# Estimates from a network trained on simulations (not calculations)

We ran ML-r2SCAN meta-GGA on AuCrS2 [P6_3/mmc, No. 194] and found that its strongest infrared line is 346 cm-1. When cubic perovskite rubidium strontium fluoride is calculated with ML-r²SCAN+U and HSE06, the strongest infrared line is 365 cm-1. We ran ML-r2SCAN meta-GGA on Na2PbO3 (sodium plumbate) [C2/c, No. 15] and found that its strongest infrared line is 305 cm-1. We ran ML-r²SCAN and HSE06 on BaAg2NiV2O8 [P-1, No. 2] and found that its strongest infrared line is 795 cm-1.